These calculated values have been blurred a little, so none is exact

{"compound": "wurtzite GaN", "system": "beryllium at an interstitial site neighboring aluminum substituting for gallium (Beᵢ–Al_Ga)", "method": "approximate DFT-HSE06", "binding energy of the complex for neutral pair from neutral constituents (positive = bound) [eV]": -0.06}
{"compound": "monoclinic HfO₂", "space_group": "P2₁/c", "system": "diffusion of interstitial copper, 1+ charge state", "method": "approximate DFT-HSE06", "ΔE_m for migration in the (1 0 0) plane [eV]": 1.61}
{"compound": "w-AlN", "system": "hydrogen at an interstitial site neighboring carbon substituting for nitrogen (Hᵢ–C_N)", "method": "approximate DFT-HSE06", "binding energy of the complex for C_N⁻ + Hᵢ⁺ -> (C_N-Hᵢ)⁰ (positive = bound) [eV]": 2.07}
{"compound": "diamond cubic Si", "space_group": "Fd-3m", "system": "Al on Si's site next to As on Si's site", "method": "approximate DFT-HSE06", "binding energy of the complex for neutral pair from neutral constituents (positive = bound) [eV]": 1.7}
{"compound": "SiC", "space_group": "P63mc", "system": "Ga migration by the interstitial mechanism, 4H, charge +1", "method": "approximate DFT-HSE06", "ΔE_m for migration in the (0 0 1) plane [eV]": 2.35}
{"compound": "wurtzite BeO", "space_group": "P6₃mc", "system": "oxygen divacancy (VO–VO)", "method": "approximate DFT-HSE06", "binding energy of the complex for Vac_O²⁻ + Vac_O⁰ -> (Vac_O-Vac_O)²⁻ (positive = bound) [eV]": 1.21}
{"compound": "bixbyite In₂O₃", "system": "oxygen interstitial neighboring zirconium substituting for indium (Oᵢ–Zr_In)", "method": "approximate DFT-HSE06", "binding energy of the complex for Zr_In⁺ + Oᵢ⁺ -> (Zr_In-Oᵢ)²⁺ (positive = bound) [eV]": -0.26}
{"compound": "sinoite (Si₂N₂O)", "system": "nitrogen vacancy defect neighboring fluorine substituting for oxygen (VN–FO)", "method": "approximate DFT-HSE06", "remark": "F_O–v_N(0) can rearrange into a lower defect; F_O–v_N can rearrange into a lower defect", "(2+/0) defect level below the bottom of the conduction band [eV]": 3.99}